Machine-learning estimates, not calculations

AlN [P63mc], Ti migration by the interstitial mechanism, wurtzite, charge 0
functional: surrogate hybrid DFT (HSE06)
migration barrier: 2.08 eV

zinc-blende CdTe, migration of the lanthanum interstitial, triply positive
functional: ML-hybrid DFT (HSE06)
migration barrier: 1.11 eV

monoclinic ZrO2, migration of the boron interstitial, singly negative
functional: ML-DFT (r2SCAN)
migration barrier: 1.72 eV

corundum Al2O3, migration of the nitrogen interstitial, singly negative
functional: ML-estimated DFT (r2SCAN)
migration barrier: 1.8 eV

ZrN [Fm-3m], P migration by the vacancy mechanism, rock-salt, on Zr's site, paired with a vacancy of Zr
functional: surrogate DFT (r2SCAN)
migration barrier: 3.13 eV

Si [Fd-3m], Ru migration by the interstitial mechanism, diamond-cubic, charge +1
functional: ML-DFT (r2SCAN)
migration barrier: 1.11 eV

diamond-cubic C, carbon-vacancy-assisted migration of carbon-site yttrium, singly positive
functional: ML-DFT (r2SCAN)
migration barrier: 10.12 eV

rhombohedral LiTaO3, migration of the sodium interstitial, singly positive
functional: ML-predicted hybrid DFT (HSE06)
migration barrier: 1.56 eV

rutile SnO2, migration of the lutetium interstitial, triply positive
functional: ML-predicted hybrid DFT (HSE06)
migration barrier: 1.53 eV

4H-SiC, migration of the indium interstitial, singly positive
functional: ML-predicted hybrid DFT (HSE06)
migration barrier: 2.27 eV

SiO2 [P3221], C migration by the vacancy mechanism, α-quartz, on O's site, paired with a vacancy of O, charge +2
functional: estimated DFT (r2SCAN)
migration barrier: 3.78 eV

garnet Y3Al5O12, migration of the germanium interstitial, net charge +4
functional: surrogate DFT (r2SCAN)
migration barrier: 1.35 eV

anatase TiO2, titanium-vacancy-assisted migration of titanium-site calcium, net charge -6
functional: ML-DFT (r2SCAN)
migration barrier: 2.13 eV

BN [F-43m], Co migration by the interstitial mechanism, zinc-blende, charge +1
functional: surrogate hybrid DFT (HSE06)
migration barrier: 1.32 eV

rock-salt MgO, migration of the iodine interstitial, singly negative
functional: ML-predicted DFT (r2SCAN)
migration barrier: 1.69 eV

GaN [P63mc], Cr migration by the interstitial mechanism, wurtzite, charge +4
functional: estimated hybrid DFT (HSE06)
migration barrier: 1.76 eV

zinc-blende AlAs, arsenic-vacancy-assisted migration of arsenic-site chlorine, triply positive
functional: ML-hybrid DFT (HSE06)
migration barrier: 2.4 eV

zinc-blende ZnSe, migration of the zirconium interstitial, net charge 0
functional: ML-DFT (r2SCAN)
migration barrier: 1.21 eV

wurtzite BeO, migration of the chromium interstitial, triply positive
functional: ML-DFT (r2SCAN)
migration barrier: 2.05 eV

α-quartz GeO2, migration of the iodine interstitial, singly negative
functional: surrogate hybrid DFT (HSE06)
migration barrier: 0.36 eV

bixbyite Y2O3, migration of the fluorine interstitial, singly positive
functional: ML-estimated hybrid DFT (HSE06)
migration barrier: 2.54 eV

zinc-blende ZnS, sulfur-vacancy-assisted migration of sulfur-site nitrogen, singly negative
functional: ML-predicted DFT (r2SCAN)
migration barrier: 2.57 eV

Ge [Fd-3m], Br migration by the vacancy mechanism, diamond-cubic, on Ge's site, paired with a vacancy of Ge, charge -1
functional: ML-predicted DFT (r2SCAN)
migration barrier: 1.28 eV

ordered zinc-blende SiGe, migration of the cobalt interstitial, net charge 0
functional: estimated DFT (r2SCAN)
migration barrier: 0.42 eV